Machine-learning estimates, not calculations

We ran ML-predicted r²SCAN+rVV10 on the cubic Nb3Au(111)/cubic Pb(111) interface and found that its ideal work of separation is 2.38 J/m². We ran ML-predicted r²SCAN+rVV10 on the cubic AuZn(100)/cubic MgAl2O4(110) interface (remark: this method failed a lab check: work of separation) and found that its ideal work of separation is 1.25 J/m². We ran ML-predicted r²SCAN+rVV10 on Ru(0001) deposited on Ta-terminated Ta2B(001) (CuAl2 structure) (remark: this method has passed no lab check, and failed one on pairs that react) and found that its ideal work of separation is 5.88 J/m². When the tetragonal In(101)/cubic YPd3(100) interface is calculated with ML-predicted r²SCAN+rVV10, the ideal work of separation is 3.07 J/m². We ran ML-predicted r²SCAN+rVV10 on the rhombohedral Ba3V2O8(01-12)/cubic SiGe(110) interface and found that its ideal work of separation is 0.89 J/m². We ran ML-predicted r²SCAN+rVV10 on La(111) deposited on WSi2(101) (molybdenum disilicide structure) (remark: this method has passed no lab check, and failed one on pairs that react) and found that its ideal work of separation is 3.15 J/m². We ran ML-predicted r²SCAN+rVV10 on P42/mnm RuO2(100) on F-43m BN(110) (remark: this method failed a lab check: work of separation) and found that its ideal work of separation is 1.14 J/m². We ran ML-predicted r²SCAN+rVV10 on the cubic HgPo(100)/cubic Pd16S7(110) interface and found that its ideal work of separation is 1.87 J/m². When Pb(001) deposited on HfSi(210) (FeB structure) is calculated with ML-predicted r²SCAN+rVV10 (remark: this method has passed no lab check, and failed one on pairs that react), the ideal work of separation is 1.28 J/m². We ran ML-predicted r²SCAN+rVV10 on P6/mmm TaB2(0001) on I4/mcm Cr5B3(112) and found that its ideal work of separation is 5.54 J/m². When the rhombohedral NaInSe2(11-20)/monoclinic As2S3(010) interface is calculated with ML-predicted r²SCAN+rVV10, the ideal work of separation is 0.32 J/m². We ran ML-predicted r²SCAN+rVV10 on the orthorhombic PbZrO3(001)/orthorhombic SrSnO3(010) interface and found that its ideal work of separation is 2.72 J/m².